Machine-learning estimates, not calculations

ML-estimated hybrid DFT (HSE06) gives a lutetium–phosphorus defect pair (Lu_Hf–P_O) in polar orthorhombic hafnia in Pca21 (remark: shallow levels aren't counted) a (0/2+) charge transition level above the VBM of 2.6 eV.

ML-predicted hybrid DFT (HSE06) gives As on Zr's site next to Sr on Zr's site in monoclinic ZrO2 in P21/c an E_bind (energy cost of separating the pair) for As_Zr^{3-} + Sr_Zr^{2-} -> (As_Zr–Sr_Zr)^{5-} of -0.7 eV.

ML-predicted hybrid DFT (HSE06) gives Sc on C's site next to interstitial Fe in 3C-SiC in F-43m an E_bind (energy cost of separating the pair) for Sc_C^{-} + Fe_i^{+} -> (Sc_C–Fe_i)^{0} of 1.3 eV.

ML-hybrid DFT (HSE06) gives a lithium interstitial next to a vanadium interstitial in diamond cubic silicon an E_bind (energy cost of separating the pair) for Li_i^{+} + vanadium_i^{+} -> (Li_i–vanadium_i)^{2+} of -0.05 eV.

estimated DFT (r2SCAN) gives platinum diffusing interstitially in zinc-blende boron nitride (net charge 0) a migration barrier of 1.5 eV.

ML-predicted hybrid DFT (HSE06) predicts that a beryllium–lithium defect pair (Be_i–Li_i) in wurtzite gallium(III) nitride has an E_bind (energy cost of separating the pair) for Fermi energy at the conduction band edge of -0.13 eV.

ML-estimated hybrid DFT (HSE06) gives a phosphorus–fluorine defect pair (P_Al–F_i) in theta-aluminum oxide an E_bind (energy cost of separating the pair) for neutral pair from neutral constituents of 3.58 eV.

ML-predicted hybrid DFT (HSE06) predicts that a carbon–oxygen defect pair (C_Y–O_i) in cubic yttria in Ia-3 (remark: shallow levels aren't counted) has a (-/+) charge transition level below the CBM of 3.9 eV.

estimated hybrid DFT (HSE06) gives a gallium–tin defect pair (Ga_N–Sn_Al) in w-aluminum nitride (remark: shallow levels aren't counted) a (+/2+) charge transition level above the VBM of 1.64 eV.

ML-predicted hybrid DFT (HSE06) gives a fluorine–tantalum defect pair (F_O–Ta_In) in bixbyite indium(III) oxide in Ia-3 an E_bind (energy cost of separating the pair) for F_O^{+} + Ta_In^{2+} -> (F_O–Ta_In)^{3+} of -0.84 eV.

ML-predicted hybrid DFT (HSE06) gives Y on Si's site next to interstitial N in zinc-blende SiGe in F-43m (an ordered alloy) an E_bind (energy cost of separating the pair) for Y_Si^{0} + N_i^{0} -> (Y_Si–N_i)^{0} of 0.89 eV.